## SnGa<sub>6</sub>Zn<sub>3</sub>Ge<sub>2</sub>As<sub>3</sub>P<sub>9</sub> [Cm, No. 8]
ML-r2SCAN+rVV10 and r2SCAN results
electron polaron stabilization energy: 6 meV